# A fitted model's guesses

- Be<sub>2</sub>GaSi<sub>2</sub>N<sub>5</sub> (Cc, monoclinic): ML-r²SCAN shear modulus 167 GPa
- scheelite-type rubidium metaperiodate: ML-r²SCAN (remark: without LO-TO splitting) highest zone-center phonon frequency 865 cm⁻¹